Estimates for ideal, clean interfaces

| Formula | Theory | Work per unit area to separate the interface into two free surfaces [J m-2] |
|---|---|---|
| TmTl(111) (Pm$\bar{3}$m) on a Co$_2$FeAl(111) (Fm$\bar{3}$m) substrate | ML-predicted r2SCAN+rVV10 | 3.31 |
| Pnma HfSi(210) on P4/mmm NbIr(110) | ML-predicted r2SCAN+rVV10 | 4.15 |